Formula, Functional, Remark, Work per unit area to separate the interface without relaxation [J/m²]
crystalline Mo3TiN4 on amorphous ZrO2 with 7 O/nm² between them, ML-r2SCAN, a learned potential made the glass, 3.84
crystalline TiBaN2 on amorphous ZrO2 with 7 O/nm² between them, ML-r2SCAN, a learned potential made the glass, 3.29
"a-ZrO2 with a Ti3Y overlayer, interfacial oxygen 2 nm⁻²", ML-r2SCAN, a learned potential made the glass, 4.59
a-HfO2 with a largely disordered NiTi overlayer, ML-r2SCAN, a learned potential made the glass, 4.01
a-HfO2 with a crystalline W3ZrN4 overlayer, ML-r2SCAN, a learned potential made the glass, 1.50
a-ZrO2 with a crystalline Ta3ZrN4 overlayer, ML-r2SCAN, a learned potential made the glass, 1.18
a-SiO2 with a Si3Nb overlayer, ML-r2SCAN, a learned potential made the glass, 0.55
crystalline MoRe on amorphous ZrO2, ML-r2SCAN, a learned potential made the glass, 2.89
a-ZrO2 with a Ba3Rh overlayer, ML-r2SCAN, a learned potential made the glass, 2.61
"a-ZrO2 with a crystalline CuPt overlayer, interfacial oxygen 7 nm⁻²", ML-r2SCAN, a learned potential made the glass, 2.12
"a-Al2O3 with a Ga overlayer, interfacial oxygen 7 nm⁻²", ML-r2SCAN, a learned potential made the glass, 2.66
a-ZrO2 with a MgNb overlayer, ML-r2SCAN, a learned potential made the glass, 2.05
a-ZrO2 with a crystalline TcW overlayer, ML-r2SCAN, a learned potential made the glass, 2.93
"a-Al2O3 with a largely disordered Pt3Sn overlayer, interfacial oxygen 4.5 nm⁻²", ML-r2SCAN, a learned potential made the glass, 2.20
a-HfO2 with an InCo overlayer, ML-r2SCAN, a learned potential made the glass, 0.45
a-ZrO2 with a Lu3Si overlayer, ML-r2SCAN, a learned potential made the glass, 4.55
AgPt on amorphous ZrO2, ML-r2SCAN, a learned potential made the glass, 0.87
a-HfSiO4 with a TlTa3 overlayer, ML-r2SCAN, a learned potential made the glass, 0.69
a-ZrO2 with a Bi3Rh overlayer, ML-r2SCAN, a learned potential made the glass, 0.13
"a-HfO2 with a BiRu overlayer, interfacial oxygen 4.5 nm⁻²", ML-r2SCAN, a learned potential made the glass, 1.71
a-SiO2 with an Ir3Cr overlayer, ML-r2SCAN, a learned potential made the glass, 0.90
"a-HfO2 with a Mn3Ta overlayer, interfacial oxygen 4.5 nm⁻²", ML-r2SCAN, a learned potential made the glass, 3.19
a-SiO2 with a Re3Ti overlayer, ML-r2SCAN, a learned potential made the glass, 2.28
"a-Al2O3 with a PtSn overlayer, interfacial oxygen 2 nm⁻²", ML-r2SCAN, a learned potential made the glass, 1.61
"a-HfO2 with a crystalline V3Zr overlayer, interfacial oxygen 7 nm⁻²", ML-r2SCAN, a learned potential made the glass, 2.95
largely disordered Hf3Ni on amorphous Al2O3, ML-r2SCAN, a learned potential made the glass, 4.16
a-Al2O3 with a largely disordered Pt3Y overlayer, ML-r2SCAN, a learned potential made the glass, 2.65
a-SiO2 with a Sb3Ti overlayer, ML-r2SCAN, a learned potential made the glass, 0.08
a-SiO2 with a crystalline CuIr overlayer, ML-r2SCAN, a learned potential made the glass, 0.53
a-SiO2 with a crystalline HfWC2 overlayer, ML-r2SCAN, a learned potential made the glass, 1.08
"a-Al2O3 with a TaSi overlayer, interfacial oxygen 2 nm⁻²", ML-r2SCAN, a learned potential made the glass, 2.14
Mo3Nb on amorphous Al2O3, ML-r2SCAN, a learned potential made the glass, 2.42